ML-DD-RSH-CAM predicts that vanadium substituting for zirconium in monoclinic ZrO2 [P21/c] (remark: further charges may be stable) has a charge-state transition level (0/-) referenced to the VBM of 2.7 eV. ML-DD-RSH-CAM gives iodine substituting for selenium in monoclinic RuPSe [P21/c] (remark: further charges may be stable) a charge-state transition level (0/-) referenced to the VBM of 0.6 eV. ML-DFT-HSE06 gives lanthanum substituting for strontium in rhombohedral Sr6CaZr(BO3)6 [R-3] (remark: further charges may be stable) a charge-state transition level (0/-) referenced to the VBM of 5.5 eV. ML-r²SCAN with HSE06 band edges gives manganese substituting for gallium in cubic ordered GaAs0.25P0.75 [P-43m] (remark: further charges may be stable) a charge-state transition level (0/-) referenced to the VBM of 0.3 eV. ML-DD-RSH-CAM gives phosphorus substituting for carbon in monoclinic Y2O2(CO3) [C2/c] (remark: further charges may be stable) a charge-state transition level (0/-) referenced to the VBM of 6.0 eV. ML-r²SCAN with HSE06 band edges predicts that Li on Hg's site in Mg2HgZnS4 [I-42m] (remark: further charges may be stable) has a charge-state transition level (0/-) referenced to the VBM of 0.6 eV. ML-DFT-HSE06 gives a vacancy on the calcium sublattice in triclinic CaSi2O5 [P-1] (remark: further charges may be stable) a charge-state transition level (0/-) referenced to the VBM of 0.9 eV. ML-DFT-HSE06 predicts that F vacancy in PdSr2GaO4F [I4/mcm] (remark: further charges may be stable) has a charge-state transition level (0/-) referenced to the VBM of 3.1 eV. ML-DFT-HSE06 predicts that S on Se's site in AgAlSe2 [I-42d] (remark: further charges may be stable) has a charge-state transition level (0/-) referenced to the VBM of 2.6 eV. ML-r²SCAN with HSE06 band edges gives N on O's site in CaO [Fm-3m] (remark: further charges may be stable) a charge-state transition level (0/-) referenced to the VBM of 2.5 eV. ML-DD-RSH-CAM predicts that aluminum substituting for zinc in rhombohedral ZnInPS [R3m] (remark: further charges may be stable) has a charge-state transition level (0/-) referenced to the VBM of 2.2 eV. ML-DD-RSH-CAM predicts that nitrogen substituting for oxygen in monoclinic PdSe2O5 [C2/c] (remark: further charges may be stable) has a charge-state transition level (0/-) referenced to the VBM of 2.7 eV. ML-DFT-HSE06 predicts that Al on Ge's site in CaGeSiO5 [C2/c] (remark: further charges may be stable) has a charge-state transition level (0/-) referenced to the VBM of 1.0 eV. ML-DD-RSH-CAM predicts that Se vacancy in MgZnTeSe [R3m] (remark: further charges may be stable) has a charge-state transition level (0/-) referenced to the VBM of 2.6 eV. ML-DFT-HSE06 gives a tellurium-on-thallium antisite defect in rhombohedral TlYTe2 [R-3m] (remark: further charges may be stable) a charge-state transition level (0/-) referenced to the VBM of 0.0 eV. ML-r²SCAN+rVV10 with HSE06 band edges gives lithium substituting for magnesium in tetragonal MgZnPt2S4 [P-4m2] (remark: further charges may be stable) a charge-state transition level (0/-) referenced to the VBM of 0.1 eV. ML-r²SCAN+rVV10 with HSE06 band edges predicts that arsenic substituting for sulfur in rhombohedral TiS2 [R-3m] (remark: further charges may be stable) has a charge-state transition level (0/-) referenced to the VBM of 0.1 eV. ML-DD-RSH-CAM gives Zn on Al's site in AlGaAs2 [P-4m2] (remark: further charges may be stable) a charge-state transition level (0/-) referenced to the VBM of 0.0 eV. ML-DFT-HSE06 gives nitrogen substituting for oxygen in monoclinic BaAs2O6 [C2/c] (remark: further charges may be stable) a charge-state transition level (0/-) referenced to the VBM of 2.2 eV. ML-DFT-HSE06 predicts that the hydrogen interstitial in monoclinic Ba2GeAs2 [P21/c] (remark: further charges may be stable) has a charge-state transition level (0/-) referenced to the VBM of 0.5 eV. ML-DFT-HSE06 gives a vacancy on the tellurium sublattice in rhombohedral As2Te2Se [R-3m] (remark: further charges may be stable) a charge-state transition level (0/-) referenced to the VBM of 0.3 eV. ML-r²SCAN with HSE06 band edges gives tungsten substituting for tantalum in tetragonal Sr2GaTaO6 [I4/m] (remark: further charges may be stable) a charge-state transition level (0/-) referenced to the VBM of 4.4 eV. ML-r²SCAN with HSE06 band edges gives a silver-on-barium antisite defect in triclinic Ba3CaAg4Te4F4 [P-1] (remark: further charges may be stable) a charge-state transition level (0/-) referenced to the VBM of 0.1 eV. ML-DD-RSH-CAM predicts that a vacancy on the arsenic sublattice in triclinic Cu6Zn3As4S12 [P1] (remark: further charges may be stable) has a charge-state transition level (0/-) referenced to the VBM of 0.8 eV. ML-r²SCAN+rVV10 with HSE06 band edges predicts that scandium substituting for lanthanum in cubic La3Au3Bi4 [I-43d] (remark: further charges may be stable) has a charge-state transition level (0/-) referenced to the VBM of 0.8 eV. ML-r²SCAN with HSE06 band edges predicts that B on Sn's site in BaSn2O3 [C2/c] (remark: further charges may be stable) has a charge-state transition level (0/-) referenced to the VBM of 1.3 eV. ML-r²SCAN+rVV10 with HSE06 band edges predicts that Mg on Ga's site in InGaAs2 [P-4m2] (remark: further charges may be stable) has a charge-state transition level (0/-) referenced to the VBM of 0.0 eV. ML-r²SCAN with HSE06 band edges predicts that nitrogen substituting for oxygen in melilite-type Ba2MgGe2O7 (remark: further charges may be stable) has a charge-state transition level (0/-) referenced to the VBM of 2.5 eV. ML-DD-RSH-CAM predicts that oxygen substituting for phosphorus in tetragonal ordered AlAs0.5P0.5 [P-4m2] (remark: further charges may be stable) has a charge-state transition level (0/-) referenced to the VBM of 1.6 eV. ML-DFT-HSE06 predicts that niobium substituting for hafnium in cubic HfW2O8 (remark: further charges may be stable) has a charge-state transition level (0/-) referenced to the VBM of 4.5 eV. ML-DFT-HSE06 gives sulfur substituting for oxygen in orthorhombic inverse perovskite Ca3SiO [Pnma] (remark: further charges may be stable) a charge-state transition level (0/-) referenced to the VBM of 0.9 eV. ML-r²SCAN+rVV10 with HSE06 band edges predicts that N on Te's site in Ag2GeTe2S [Cmc21] (remark: further charges may be stable) has a charge-state transition level (0/-) referenced to the VBM of 0.1 eV.